Surrogate-model predictions for real and hypothetical materials (not first-principles results)

1. CdIn4As4Se (R3m, no. 160), P substituting for As: ML-r2SCAN+rVV10 with HSE06 band edges (remark: further charges may be stable) (0/−) thermodynamic transition level below the conduction band edge 0.01 eV
2. sodium aluminum fluoride (Na3AlF6) (Pna21, no. 33), O substituting for F: ML-r2SCAN with HSE06 band edges (remark: further charges may be stable) (0/−) thermodynamic transition level below the conduction band edge 4.96 eV
3. Sc4SeS5 (C2/m, no. 12), Sb substituting for Se: ML-HSE06 hybrid DFT (remark: further charges may be stable) (0/−) thermodynamic transition level below the conduction band edge 0.20 eV
4. silver indium sulfide (AgInS2) (I-42d, no. 122), Ca substituting for In: ML-r2SCAN with HSE06 band edges (remark: further charges may be stable) (0/−) thermodynamic transition level below the conduction band edge 1.34 eV
5. hafnium nitride (Hf3N4) (P21/m, no. 11), interstitial Hf: ML-r2SCAN with HSE06 band edges (remark: further charges may be stable) (0/−) thermodynamic transition level below the conduction band edge 0.01 eV
6. BaCu2S2 (Pnma), Cu on Ba's site: ML-HSE06 hybrid DFT (remark: further charges may be stable) (0/−) thermodynamic transition level below the conduction band edge 2.05 eV
7. LiBa2AlS4 (P21/m), Li vacancy: ML-HSE06 hybrid DFT (remark: further charges may be stable) (0/−) thermodynamic transition level below the conduction band edge 2.72 eV
8. stillwellite-type LaSiBO5 (P31, no. 144), Al substituting for B: ML-HSE06 hybrid DFT (remark: further charges may be stable) (0/−) thermodynamic transition level below the conduction band edge 1.31 eV
9. BaAgSb (P63/mmc), O on Sb's site: ML-r2SCAN+rVV10 with HSE06 band edges (remark: further charges may be stable) (0/−) thermodynamic transition level below the conduction band edge 0.35 eV
10. calcium bismuth sulfide (Ca2Bi2S5) (P-3m1, no. 164), vacant Ca site: ML-r2SCAN+rVV10 with HSE06 band edges (remark: further charges may be stable) (0/−) thermodynamic transition level below the conduction band edge 1.75 eV
11. Ag2HgSiSe2S2 (P2/c, no. 13), Li substituting for Hg: ML-HSE06 hybrid DFT (remark: further charges may be stable) (0/−) thermodynamic transition level below the conduction band edge 1.32 eV
12. calcium hafnium nitride (CaHfN2) (P4/nmm, no. 129), Li substituting for Ca: ML-r2SCAN with HSE06 band edges (remark: further charges may be stable) (0/−) thermodynamic transition level below the conduction band edge 2.29 eV
13. GeS2 (Ibam, no. 72), Sb substituting for Ge: ML-r2SCAN+rVV10 with HSE06 band edges (remark: further charges may be stable) (0/−) thermodynamic transition level below the conduction band edge 1.14 eV
14. PtS2 (R-3m), N on S's site: ML-HSE06 hybrid DFT (remark: further charges may be stable) (0/−) thermodynamic transition level below the conduction band edge 0.45 eV
15. Zn3SSe2 (Cc, no. 9), vacant S site: ML-DD-RSH-CAM (remark: further charges may be stable) (0/−) thermodynamic transition level below the conduction band edge 0.42 eV
16. Ba2ZrTiO6 (Fm-3m), Ge on O's site: ML-r2SCAN with HSE06 band edges (remark: further charges may be stable) (0/−) thermodynamic transition level below the conduction band edge 0.86 eV